Estimates, from a fitted model

ML-estimated c-axis length [Å]:
Ba3Ta2Cd0.8Ni0.2O9 [P-3m1] 7.7
N4Mn0.25Fe0.75SiB2 [I4/mcm] 7.5
Nb2AsB0.32C0.68 [P63/mmc] 11.9
Na0.1Li0.9CuO [I4/mmm] 4.97
As4 Ca1 K1 Ru4 [P4/mmm] 11.2
Tb0.96Lu0.04 [P63/mmc] 8.1
Mg0.6Pt0.4 [P63/mmc] 9.1
LaN2Au2 [P4/mbm] 8.8
TaCl3.94S0.06F [I-4] 8.7
Ti0.8Zr0.2 [P6/mmm] 3.77
LiNiPtF6 [P42/mnm] 9.2
C1 Cl1 Lu2 [P63/mmc] 17.0
Ga1 H1 Mg1 Si1 [P3m1] 5.0
Ge2 Hf1 Ni2 [I4/mmm] 10.5
F12 Na6 Zn1 Zr1 [I41/amd] 13.7
Al2 La2 Pb1 [P4/mbm] 5.8